According to ML-r²SCAN, trigonal AuZn3MgY3 (No. 156) has an estimated band gap of 0.00 eV.